ML estimates for real and hypothetical materials

formula	theory	remark	predicted energy gap excluding band tails [eV]
S$_{47}$Tb$_{22}$Sb$_{20}$Ga$_{11}$ glass	ML-r2SCAN+D3	a learned potential made the glass	2.0